## Sc<sub>8</sub>Mn<sub>3</sub>CoSn<sub>8</sub> in #24
ML-r2SCAN meta-GGA results
predicted bandgap energy: 0.00 eV

## Cs<sub>12</sub>Na<sub>6</sub>BiTa<sub>5</sub>Te<sub>24</sub> in #22, neutral Na vacancy, Na-rich conditions
ML-r²SCAN+rVV10 results
defect formation enthalpy ΔH<sub>f</sub>: 2.67 eV

## U<sub>13</sub>Sb<sub>3</sub> in #25, (001) face
an ML model of the study of adsorption in HSE06 (starting from r²SCAN's structures) results
HSE06-calculated oxygen adsorption energy ΔE_O: -2.13 eV

## Ag5Au4Al2 in P-1, (011) surface
ML-r2SCAN meta-GGA results
WF: 4.53 eV